Surrogate-model predictions

Crystal & Space group & System & Theory & Result \\
\hline
β-Ga2O3 & - & Cl on O's site next to interstitial N & ML-HSE06 & binding energy (positive if they attract) (Cl_O(+1) + N_i(-1) → Cl_O–N_i(0)) 0.6 eV \\
polar orthorhombic HfO2 & - & nearest-neighbour pair of one Ca atom in place of a host Hf atom and Ta occupying one Hf site & ML-predicted HSE06 & binding energy for Ca_Hf(-2) + Ta_Hf(-2) → Ca_Hf–Ta_Hf(-4) -0.32 eV \\
crystalline InGaZnO4, with Ga and Zn ordered in rows & - & nearest-neighbor pair of interstitial lithium and silver on the gallium site & ML-estimated HSE06 & binding energy of the 0 complex 0.74 eV \\
HfZrO4 & Pc & Li_Hf substitutional defect next to an extra Zr atom between lattice sites, an ordered alloy & estimated HSE06 & charge-conserving binding energy for Li_Hf(-3) + Zr_i(+4) → Li_Hf–Zr_i(+1) 3.98 eV \\